Rough figures, taken from calculations and perturbed at random.

Modelling C on O's site next to Sc on Hf's site in HfZrO4 (Pc, an ordered alloy) with approximate r2SCAN, one finds that the lowest energy found relative to the nearest pair (charge -3, 4.2 Å apart) is -0.3 eV.
Using approximate r2SCAN, we find that the lowest energy found relative to the nearest pair (charge +2, 4.77 Å apart) for a fluorine atom occupying a sulfur lattice site complexed with a fluorine atom occupying a sulfur lattice site in molybdenite (MoS<sub>2</sub>) (P6<sub>3</sub>/mmc, No. 194) (remark: F_S–F_S(+2) has its parts in two layers) is about -0.22 eV.
Note on a lutetium atom occupying a hafnium lattice site complexed with a nitrogen atom occupying an oxygen lattice site in monoclinic HfO<sub>2</sub> (P2<sub>1</sub>/c, No. 14): lowest energy found relative to the nearest pair (charge -2, 4.24 Å apart) with approximate r2SCAN is 0.02 eV.
Checked the approximate r2SCAN lowest energy found relative to the nearest pair (charge +2, 5.68 Å apart) for an antimony substitutional complexed with an antimony substitutional in Ge and got about -0.30 eV.
Note on a vacancy of O next to a vacancy of O in monoclinic HfO2 (P21/c): lowest energy found relative to the nearest pair (charge +4, 3.99 Å apart) with approximate r2SCAN is about -0.54 eV.
Evaluating the lowest energy found relative to the nearest pair (charge +2, 4.47 Å apart) for a fluorine atom occupying an oxygen lattice site complexed with a zirconium atom occupying an yttrium lattice site in cubic O<sub>3</sub>Y<sub>2</sub> (Ia-3, No. 206) with approximate r2SCAN gives about -0.20 eV.
The lowest energy found relative to the nearest pair (charge -3, 4.62 Å apart) obtained with approximate r2SCAN for C on O's site next to Y on Zr's site in HfZrO4 (Pc, an ordered alloy) is -0.73 eV.
Applied to a nitrogen atom occupying an oxygen lattice site complexed with a scandium atom occupying a hafnium lattice site in monoclinic HfO<sub>2</sub>, approximate r2SCAN gives the lowest energy found relative to the nearest pair (charge -2, 4.45 Å apart) as about -0.2 eV.
